Machine-learning estimates, not calculations

3C-SiC (space group F-43m, cubic), Lu dopant on a Si site neighboring a Be dopant on a Si site by ML-predicted HSE06 hybrid DFT (remark: shallow levels aren't counted) → transition level above valence band (-2/-3) 2.13 eV
2H-AlN, Li in an interstitial position neighboring an Al-site vacancy by estimated HSE06 hybrid DFT (remark: shallow levels aren't counted) → transition level above valence band (-1/-2) 2.16 eV
tetragonal SrTiO3 (space group I4/mcm), Cd on Ti's site next to a vacancy of Ti by ML-HSE06 hybrid DFT (remark: shallow levels aren't counted) → transition level above valence band (-2/-6) 1.41 eV
HfZrO4 (space group Pc, monoclinic), Lu dopant on a Hf site neighboring an As dopant on an O site, an ordered alloy by ML-estimated HSE06 hybrid DFT (remark: shallow levels aren't counted) → transition level above valence band (+6/+4) 1.23 eV